These calculated values have been blurred a little, so none is exact

We ran approximate HSE06 on substitutional N on the O site adjacent to substitutional Y on the Hf site in monoclinic HfO₂ (remark: the host may rearrange around N_O–Y_Hf(+5); N_O–Y_Hf(+5) may not be converged; N_O(+5) may not be converged) and found that its binding energy of the complex (isolated defects minus complex) for N_O (q = +5) + Y_Hf (q = 0) ⇌ (N_O–Y_Hf) (q = +5) is 1.22 eV.
We ran approximate HSE06 on Tiᵢ migration in GaN (q=+3, unpaired electrons: 1) and found that its migration barrier in the (0 0 1) plane is 2.2 eV.
We ran approximate HSE06 on substitutional C on the O site in α-Al₂O₃ and found that its (+2/0) transition level above the valence band is 2.88 eV.